Crystal, Space group, Case, Method, Remark, Result
Sc2TcRu(211), Fm-3m, -, ML-r2SCAN meta-GGA, -, surface energy 1.7 J/m2
"melt-quenched amorphous silicon magnesium strontium oxynitride (Mg/(Si+Mg+Sr) = 0.23, Sr/(Si+Mg+Sr) = 0.22, N/(N+O) = 0.1)", -, -, ML-r2SCAN meta-GGA, a learned potential made the glass, formation energy -2.8 eV/atom
Cu3Au(111) contact to 1L MoTe2, -, -, ML-r2SCAN+rVV10 with HSE06 band edges, this method failed a lab check, electron barrier 0.5 eV
Ba3SiO, P-6m2, (10-10) surface, ML-GGA-PBEsol, -, work function 2.1 eV
"GaAs0.125P0.875/Si0.125Ge0.875 heterojunction, strained to GaAs (001)", -, -, ML-HSE06 with spin–orbit coupling, this method failed a lab check, electron barrier from the first layer into the second 0.0 eV
K2Ag3Sb11, Cc, -, ML-r2SCAN+rVV10, -, shear modulus 13 GPa
"melt-quenched amorphous silicon boron calcium oxynitride (B/(Si+B+Ca) = 0.22, Ca/(Si+B+Ca) = 0.1, N/(N+O) = 0.2)", -, -, ML-r2SCAN with HSE06's shift, a learned potential made the glass; this method failed a lab check, predicted Tauc gap 5.8 eV
Ir3Se4Ga2, C2/m, -, ML-r2SCAN meta-GGA, -, plasma frequency 2.4 eV
PtZnW, P213, -, ML-r2SCAN meta-GGA, -, predicted band gap 0.0 eV
BaSrAl4O2(BO3)4, R-3, -, ML-r2SCAN meta-GGA, -, shear modulus 31 GPa
S dissolved in Pd at 600 K, -, -, ML-r2SCAN meta-GGA, -, free energy of segregation to grain boundaries -1.1 eV
Ni2HgO4(001), I41/amd, from the bulk band edges, ML-HSE06 hybrid DFT, -, ionization potential 6.1 eV
NASICON-type KSn2(PO4)3, -, -, ML-r2SCAN and HSE06, -, static dielectric constant 7
GaSiAsSe5, Amm2, -, ML-r2SCAN+rVV10, -, predicted band gap 1.4 eV
C17H12Cl2CoO, P-1, -, ML-r2SCAN+rVV10, -, formation energy -0.1 eV/atom
K7NbAs4, Pmn21, -, ML-r2SCAN+rVV10, without LO-TO splitting, highest zone-center phonon 280 cm-1